{"compound": "NpCuCs2O6", "space_group": "P1", "method": "ML-r²SCAN+U", "incompressibility [GPa]": 33.0}
{"compound": "C16H12O2", "space_group": "P21", "method": "ML-r²SCAN+rVV10", "ΔH_f [eV per atom]": -0.08}
{"compound": "Ba2HfS5", "space_group": "P-1", "system": "neutral S vacancy, S-rich", "method": "ML-DFT (r2SCAN)", "formation energy E_f [eV]": 0.51}
{"compound": "Hf4SiC2S", "space_group": "P-6m2", "method": "ML-DFT (r2SCAN)", "incompressibility [GPa]": 175}